Estimated by a model fitted to DFT

compound  symmetry  case  method  E_b (positive if bound) for Au_{Si}⁻¹ + Pt_{Si}⁻¹ ⇌ (Au_{Si}–Pt_{Si})⁻² [eV]
diamond cubic Si  Fd-3m  Au on Si's site next to Pt on Si's site  ML-estimated hybrid DFT (HSE06)  1.39